{"formula": "a-Ge11Si11Te68Se10", "xc": "ML-HSE06 hybrid DFT", "remark": "a learned potential made the glass", "predicted band gap excluding tail states [eV]": 1.4}
{"formula": "a-As67Se23Te10", "xc": "ML-HSE06 hybrid DFT", "remark": "a learned potential made the glass", "predicted band gap excluding tail states [eV]": 1.7}
{"formula": "a-Sb33As8Ga43Te16", "xc": "ML-HSE06 hybrid DFT", "remark": "a learned potential made the glass", "predicted band gap excluding tail states [eV]": 1.5}
{"formula": "a-As38Sb13Ge11Se23S15", "xc": "ML-r2SCAN+D3", "remark": "a learned potential made the glass", "predicted band gap excluding tail states [eV]": 1.5}
{"formula": "amorphous Si36As32Te28Se4", "xc": "ML-r2SCAN+D3", "remark": "a learned potential made the glass", "predicted band gap excluding tail states [eV]": 1.4}
{"formula": "a-La0.69Si0.31O0.88N0.517", "xc": "ML-r2SCAN meta-GGA", "remark": "a learned potential made the glass", "predicted E_gap (incl. tail states) [eV]": 2.8}
{"formula": "a-As33S31Se29Te7", "xc": "ML-HSE06 hybrid DFT", "remark": "a learned potential made the glass", "predicted band gap excluding tail states [eV]": 2.2}
{"formula": "a-Ge12Si12Se76", "xc": "ML-r2SCAN+D3", "remark": "a learned potential made the glass", "predicted band gap excluding tail states [eV]": 1.9}